Machine-learning estimates for possibly hypothetical materials (not simulated directly):

Q: What does an ML model of a learned potential give for a-Te38Se32Si30?
A: The volumetric mass density is 3.75 g/cm³.

Task: estimate the ML-r2SCAN result for PdO2 (C2).
Answer: static dielectric constant κ 14.7

Task: estimate the ML-r2SCAN+rVV10 with HSE06 band edges result for the ML Bi2Te3/Tl (10-10) interface (remark: this method failed a lab check).
Answer: ΦBn -0.81 eV

Q: What does ML-r2SCAN give for LaKO2 (No. 227)?
A: The enthalpy of formation is -2.87 eV per atom.